Estimates, from a fitted model

Typical value at room temperature, ML-estimated v_L of YbZn2Ni2: 3.89 km/s
// Ag$_{2}$Se$_{0.86}$S$_{0.14}$: ML-estimated longitudinal sound speed is 3.0 km/s